Neural-network predictions (not calculations)

With ML-r2SCAN, we obtain for orthorhombic WMoSe₃S (space group Pmn2₁) an average lattice thermal conductivity κL at 300 K without isotope scattering (Boltzmann transport equation, r2SCAN) of 37 W m⁻¹ K⁻¹. With ML-r2SCAN+rVV10, we obtain for cubic CoRh₂Te₄ (space group Fd-3m) a predicted bandgap of 0.04 eV. Calculations on tetragonal Sr₂SiO₄ (110) (space group I-42d) with ML-r2SCAN yield an ionization energy of 5.25 eV. Calculations on Ta11Ti2Nb9 (space group Cmc21) with ML-r2SCAN yield an E_form of 0.04 eV/atom.